Values estimated by a neural network for real and hypothetical materials (not first-principles results):

formula & symmetry & method & formation enthalpy [eV/atom] \\
\hline
ordered Rb$_{0.5}$K$_{0.5}$RhTe & P$\bar{3}$m1 & ML-r²SCAN+rVV10 & -0.54 \\